# ML estimates for materials that may not exist (not first-principles results)

compound  symmetry  functional  energy of formation including the spin-orbit interaction [eV atom⁻¹]
HgGe2AuSe3O  Pm  ML-r²SCAN+rVV10  -0.4